Estimates, from a fitted model

Columns: ML-estimated volume per atom [Å³/atom]; ML-estimated formation energy [eV/at.]
LiFeN (P4/nmm, No. 129) | 10.43, -0.48
CdH4C3NI2 | 18.02, -0.14
Fe₃TeO₆ | 12.33, -1.50
Cu₂F₁₂C₅Br₃Pd | 16.18, -1.27
Te13I | 34.8, 0.01
SnH₂I₂ | 29.1, -0.18
Al₂Ru₂K₄O₉ | 14.88, -2.11
BeNb | 13.28, -0.15
NH₄Mg₂BO₃Cl₂ (R32, No. 155) | 11.77, -1.75
In₄Rh₂S₅ | 20.5, -0.68
NaVCuO₄ | 11.88, -1.96
FeH8C12S8Br2O4 | 15.80, -0.16
Ba3SiH2 | 29.1, -0.51
La₃Cu₄F₄ | 17.55, -2.06
Fe(SbCS)₂ | 19.92, 0.11
ZrMo8Cl4O2 | 16.77, -0.86
Sr2V3SbTe11 | 30.4, -0.63
AlSnSe₃ | 25.9, -0.70
ZrS₁.₄₉Se₀.₅₁ (P-3m1, No. 164) | 23.2, -1.71
Ce₅C₂ICl₁₀ | 25.8, -2.26
RuC₂NS₂O₃ (Cc, No. 9) | 17.17, -0.52
MnH8Br2O4 | 11.88, -1.10
Ho₂Zn₃SiB₄O₁₄ | 10.25, -2.85
Li2VAgP4S12 | 21.1, -0.62